Surrogate-model predictions for known or invented materials (not simulated directly)

When rhombohedral Sn2Pd8Mn in R-3, no. 148 is calculated with ML-r²SCAN, the reflectance (633 nm) is 60 %.
We ran ML-r²SCAN on ScZrNi in Pnma and found that its reflectance (633 nm) is 49 %.
We ran ML-r²SCAN on monoclinic Co2Pd2Sc in C2/m, no. 12 and found that its reflectance (633 nm) is 57 %.
When hexagonal V2MnB6 in P6/mmm, no. 191 is calculated with ML-r²SCAN, the reflectance (633 nm) is 56 %.
When hexagonal Al9Pt2Ba in P6/mmm, no. 191 is calculated with ML-r²SCAN, the reflectance (633 nm) is 61 %.
When cubic Pt3Ir10Mg2Sm in P-43n, no. 218 is calculated with ML-r²SCAN, the reflectance (633 nm) is 69 %.
When rhombohedral CoSrBaGe in R3m, no. 160 is calculated with ML-r2SCAN+rVV10, the reflectance (633 nm) is 51 %.
We ran ML-r²SCAN on monoclinic Zn6Rh2Mg in C2/m, no. 12 and found that its reflectance (633 nm) is 56 %.
When Sr2Sb2Pt3Au in Pnma is calculated with ML-r²SCAN, the reflectance (633 nm) is 48 %.
When trigonal In6AgTb2 in P-3m1, no. 164 is calculated with ML-r²SCAN, the reflectance (633 nm) is 63 %.
When CaIr3Ga4 in P4/mmm is calculated with ML-r²SCAN, the reflectance (633 nm) is 58 %.
We ran ML-r²SCAN on tetragonal Ir4Sc4Y5 in I4/m, no. 87 and found that its reflectance (633 nm) is 49 %.
We ran ML-r²SCAN on tetragonal AlIn3Zn4Ba2 in P-4m2, no. 115 and found that its reflectance (633 nm) is 55 %.
When tetragonal MnSc2Si2 in P4/mbm, no. 127 is calculated with ML-r²SCAN, the reflectance (633 nm) is 46 %.
We ran ML-r²SCAN on rhombohedral Fe2RhBa in R-3m, no. 166 and found that its reflectance (633 nm) is 50 %.
We ran ML-r²SCAN on orthorhombic SnCu5Y6 in Immm, no. 71 and found that its reflectance (633 nm) is 45 %.
We ran ML-r²SCAN on orthorhombic PdGa2Sr in Pnma, no. 62 and found that its reflectance (633 nm) is 54 %.
We ran ML-r²SCAN on orthorhombic Zr2Sc3Y in Cmcm, no. 63 and found that its reflectance (633 nm) is 56 %.
We ran ML-r²SCAN on tetragonal Ni9LaSi4 in I4/mcm, no. 140 and found that its reflectance (633 nm) is 56 %.
We ran ML-r²SCAN on TiV2C2 in Fddd and found that its reflectance (633 nm) is 51 %.
We ran ML-r²SCAN on orthorhombic Sn10Mg8YCa in Fdd2, no. 43 and found that its reflectance (633 nm) is 68 %.
When orthorhombic Ga10Co2Y in Cmcm, no. 63 is calculated with ML-r²SCAN, the reflectance (633 nm) is 63 %.
When rhombohedral CoZnLa6Si3Sb4 in R3m, no. 160 is calculated with ML-r2SCAN+rVV10, the reflectance (633 nm) is 42 %.
We ran ML-r²SCAN on hexagonal NiInS2 in P-6m2, no. 187 and found that its reflectance (633 nm) is 28 %.
When tetragonal ZnRhNiLaP in P-4m2, no. 115 is calculated with ML-r²SCAN, the reflectance (633 nm) is 51 %.
When orthorhombic Fe2Ga2Sc11S10 in Imm2, no. 44 is calculated with ML-r²SCAN, the reflectance (633 nm) is 41 %.
We ran ML-r2SCAN+rVV10 on tetragonal Ag3SbSe4 in I-42m, no. 121 and found that its reflectance (633 nm) is 25 %.
When monoclinic Au5SrBa5 in C2/m, no. 12 is calculated with ML-r²SCAN, the reflectance (633 nm) is 64 %.
We ran ML-r²SCAN on Sc2Si3C2 in Cmmm and found that its reflectance (633 nm) is 48 %.
When triclinic Ti3Zr2Sr5As5 in P1, no. 1 is calculated with ML-r2SCAN+rVV10, the reflectance (633 nm) is 37 %.
When orthorhombic ZrC (zirconium(IV) carbide) in Cmcm, no. 63 is calculated with ML-r²SCAN, the reflectance (633 nm) is 44 %.
We ran ML-r²SCAN on tetragonal SePd3 in I4/mmm, no. 139 and found that its reflectance (633 nm) is 59 %.